Estimated by a model fitted to DFT

| crystal | space group | case | functional | result |
|---|---|---|---|---|
| HfZrO4 | Pc | 1NN complex of a single In atom replacing Hf with Sr on the Hf sublattice, an ordered alloy | ML-HSE06 | complex binding energy with E_F at mid-gap -0.26 eV |
| quartz-type GeO2 | - | single S atom replacing O paired with the K-on-Ge substitution at nearest-neighbour distance | ML-HSE06 | binding energy when E_F lies at the host's own trapped hole's level 4.39 eV |
| wurtzite AlN | P63mc | one Mo atom in place of a host Al atom immediately neighbouring the K interstitial | ML-estimated HSE06 | binding energy associated with Mo_Al(0) + K_i(+1) → Mo_Al–K_i(+1) 0.43 eV |
| orthorhombic Si2N2O | - | complex of Sn substituting for Si and substitutional Y on the Si sublattice | ML-estimated HSE06 | binding energy (positive if they attract) (between neutral defects) 0.28 eV |
| Cu2O | Pn-3m | La on Cu's site next to Na on Cu's site | ML-predicted HSE06 | reaction energy gain for La_Cu(0) + Na_Cu(0) → La_Cu–Na_Cu(0) 0.18 eV |
| monoclinic HfO2 | - | vacancy of Hf next to interstitial Cu | surrogate HSE06 | stabilization energy of the pair in v_Hf(-1) + Cu_i(+2) → v_Hf–Cu_i(+1) 2.9 eV |
| β-Ga2O3 | C2/m | Mo_Ga-Nb_Ga pair | estimated HSE06 | energy lowering upon pairing, Mo_Ga(+1) + Nb_Ga(+2) → Mo_Ga–Nb_Ga(+3) -0.58 eV |
| zinc-blende InP | - | Si substituting for In next to a F atom at an interstitial site | ML-HSE06 | charge-conserving binding energy for Si_In(+1) + F_i(-1) → Si_In–F_i(0) 0.5 eV |